Throughout this document, values are a machine-learned model's estimates of what the named functional would produce, not calculations or measurements. Some random noise has been added.

For the complex formed by a native Sc interstitial and the Ag interstitial in C-type Sc2O3, the binding energy (positive if they attract) (between neutral defects) expected from ML-predicted HSE06 is -0.7 eV.
The interfacial dopant segregation energy for Al at an interstitial site placed at the Pt3Ga-on-Si(100) interface (remark: an idealized interface), according to ML-predicted r²SCAN, is -3.4 eV.
For reference, the ML-predicted HSE06 pair binding energy (neutral pair from neutral constituents, energy released on pairing) for the Na_Ge–Sc_i center in zinc blende Si0.5Ge0.5 (chemically ordered alloy) is about 3.1 eV.
The predicted relaxed work of adhesion for Mo(110) deposited over 0.31 ML of H on Ta3N5(110) (remark: this method failed its lab check), using ML-predicted r2SCAN+rVV10, is 2.1 J/m^2.
Here the relaxed work of separation for TiB(101) coated with Cr(110), with 0.42 ML of B at the boundary (remark: not checked against measurements) is given by ML-predicted r²SCAN as about 4.9 J/m^2.
Method: ML-predicted r²SCAN; property: bulk-to-interface transfer energy (dopant energy at the best interface site minus that in the semiconductor); structure: substitutional N at the interface between Hf5Si3 (Mn5Si3 type) and Ge(110) (remark: an idealized interface); value: -4.79 eV.
Density functional theory with ML-predicted r²SCAN puts the interfacial dopant segregation energy for Sc at an interstitial site at the interface that Si(110) forms with Ta (bcc) (remark: an idealized interface) at about -2.5 eV.
